1. calcium fluoride (110) on a zinc indium selenide (100) substrate: ML-r²SCAN+rVV10 with HSE06 band edges valence band offset of the film with respect to the substrate -2.13 eV
2. La$_2$O$_3$ (lanthanum oxide) [P$\bar{3}$m1], Li$_{\mathrm{i}}$ center: an ML model of the study of a defect (r²SCAN, against HSE06's band edges, with one trapped carrier's self-interaction removed) (remark: further charges may be stable) E$_{form}$ (mid-gap Fermi level, growth conditions favoring the defect) -0.24 eV
3. GdTaO$_4$ (gadolinium tantalate) [C2/c], Zr$_{\mathrm{Gd}}$ center: ML-HSE06 hybrid DFT (remark: further charges may be stable) donor level (+/0) above E$_v$ 4.88 eV
4. monolayer molybdenum ditelluride on a molybdenum(110) electrode: ML-r²SCAN+rVV10 with HSE06 band edges (remark: this method failed a lab check) electron injection barrier 0.65 eV
5. Dy$_4$H$_5$N$_9$Ge [P2$_1$/c]: ML-r²SCAN+rVV10 m$_h$* 1.54 m₀
6. Sr$_2$Ac$_4$O$_5$S$_3$ [R$\bar{3}$m]: ML-r2SCAN meta-GGA m$_h$* 1.88 m₀
7. ZnSiP$_2$ (zinc silicon phosphide) [I$\bar{4}$2d], V$_{\mathrm{P}}$ center: ML-DD-RSH-CAM (remark: further charges may be stable) donor level (+/0) above E$_v$ 0.92 eV
8. amorphous SiO$_2$/HfO$_2$ with a dipole layer of Pa oxide (3.6×10¹⁴ cations/cm²): ML-r2SCAN meta-GGA (remark: a learned potential made the glass; this method failed a lab check; the HfO2 is largely crystalline) gate threshold voltage shift -0.213 V
9. VRh$_3$/CdZnTe$_2$(110) interface: ML-r2SCAN meta-GGA interfacial energy 0.96 J/m²
10. CoPdSb$_2$ [P$\bar{3}$m1]: ML-r2SCAN meta-GGA modulus of rigidity 49 GPa
11. BiScS3 [P21/m]: ML-r²SCAN and r²SCAN+rVV10 clamped-ion dielectric permittivity ε(∞) 8.2
12. MgCoTiO$_4$ [P4$_1$22]: ML-r²SCAN+U m$_h$* 9.8 m₀